Rough figures, taken from calculations and perturbed at random.

With exchange and correlation described by approximate r2SCAN+rVV10 with HSE06 band edges, the valence band offset E_v(film) − E_v(substrate) for the tetragonal Zr3GeO8(001)/tetragonal Ba2HfS4(001) heterojunction is -2.23 eV.
Checked the approximate r2SCAN+rVV10 with HSE06 band edges valence band offset E_v(film) − E_v(substrate) for the cubic LiAlSi(110)/tetragonal HfO2(100) heterojunction and got 4.21 eV.
For the monoclinic CaAl4O7(110)/monoclinic ZrO2(110) heterojunction, approximate r2SCAN+rVV10 with HSE06 band edges gives the valence band offset E_v(film) − E_v(substrate) as about 0.1 eV.
For the orthorhombic CaMnO3(010)/orthorhombic Ca3VN3(100) heterojunction, we find the approximate r2SCAN+rVV10 with HSE06 band edges valence band offset E_v(film) − E_v(substrate) to be -1.4 eV.
